Machine-learning estimates, not calculations

| compound | method | remark | result |
|---|---|---|---|
| Cmcm VB(010) on Pm-3m ThTe(110) | ML-estimated r2SCAN+rVV10 | - | work of separation per unit area 2.73 J/m^2 |
| Tl(0001) deposited on rutile-type RuO2(101) | ML-estimated r2SCAN+rVV10 | this method has passed no lab check, and failed one on pairs that react | interface separation energy 1.05 J/m^2 |
| P63/mmc Os(0001) on Pnma TlAgTe(001) | ML-estimated r2SCAN+rVV10 | this method failed a lab check: work of separation | work of separation per unit area 2.11 J/m^2 |
| YFeO3(110) [Pnma]/MgF2(101) [P42/mnm] interface | ML-estimated r2SCAN+rVV10 | - | work of separation per unit area 1.5 J/m^2 |
| Mn5Ge3(10-10) [P63/mcm]/Sr3SnO(100) [Pm-3m] interface | ML-estimated r2SCAN+rVV10 | - | work of separation per unit area 1.5 J/m^2 |
| MgB2(10-11) [P6/mmm]/K2PtS2(011) [Immm] interface | ML-estimated r2SCAN+rVV10 | this method failed a lab check: work of separation | work of separation per unit area 0.63 J/m^2 |
| Zr5Al3C(10-10) [P63/mcm]/HoTe(100) [Fm-3m] interface | ML-estimated r2SCAN+rVV10 | - | work of separation per unit area 1.57 J/m^2 |
| Mo5Si3(100) [I4/mcm]/MgCu2(100) [Fd-3m] interface | ML-estimated r2SCAN+rVV10 | - | work of separation per unit area 3.42 J/m^2 |
| NbTe4(111) [P4/mcc]/Os(10-11) [P63/mmc] interface | ML-estimated r2SCAN+rVV10 | - | work of separation per unit area 2.62 J/m^2 |
| YSi(010) [Cmcm]/W(110) [Im-3m] interface | ML-estimated r2SCAN+rVV10 | - | work of separation per unit area 2.56 J/m^2 |
| Fd-3m YPt2(110) on Fm-3m HfB12(110) | ML-estimated r2SCAN+rVV10 | - | work of separation per unit area 4.35 J/m^2 |
| P21/c Co2Al9(101) on Fm-3m Au(110) | ML-estimated r2SCAN+rVV10 | - | work of separation per unit area 3.05 J/m^2 |
| AgLaOS(001) [P4/nmm]/Na3OCl(100) [Pm-3m] interface | ML-estimated r2SCAN+rVV10 | - | work of separation per unit area 1.17 J/m^2 |
| Pt5Se4(001) [P21/c]/GdNbO4(110) [C2/c] interface | ML-estimated r2SCAN+rVV10 | this method failed a lab check: work of separation | work of separation per unit area 0.66 J/m^2 |
| Co2FeAl(111) [Fm-3m]/NbAs(103) [I41md] interface | ML-estimated r2SCAN+rVV10 | - | work of separation per unit area 3.24 J/m^2 |
| P63/mmc Pt2B(10-10) on Pm-3m LaPd3(110) | ML-estimated r2SCAN+rVV10 | - | work of separation per unit area 3.2 J/m^2 |
| TbAs(100) [Fm-3m]/Ir3Ge7(100) [Im-3m] interface | ML-estimated r2SCAN+rVV10 | - | work of separation per unit area 1.35 J/m^2 |
| Pnma NiGe(011) on C2/m Hf2Te(100) | ML-estimated r2SCAN+rVV10 | - | work of separation per unit area 1.9 J/m^2 |
| Rb2TeCl6(100) [Fm-3m]/MgTe2O5(001) [Pbcn] interface | ML-estimated r2SCAN+rVV10 | - | work of separation per unit area 0.33 J/m^2 |
| Ni2Si(001) [Pnma]/V2AlC(0001) [P63/mmc] interface | ML-estimated r2SCAN+rVV10 | - | work of separation per unit area 4.85 J/m^2 |
| Cu(110) [Fm-3m]/Pt2Si(112) [I4/mmm] interface | ML-estimated r2SCAN+rVV10 | - | work of separation per unit area 3.02 J/m^2 |
| FeRh(110) [Pm-3m]/RuO2(110) [P42/mnm] interface | ML-estimated r2SCAN+rVV10 | - | work of separation per unit area 3.81 J/m^2 |
| Ti(0001) [P63/mmc]/PdCu3(111) [Pm-3m] interface | ML-estimated r2SCAN+rVV10 | - | work of separation per unit area 4.31 J/m^2 |
| Ru(10-11) [P63/mmc]/Y5Si3(10-10) [P63/mcm] interface | ML-estimated r2SCAN+rVV10 | - | work of separation per unit area 4.62 J/m^2 |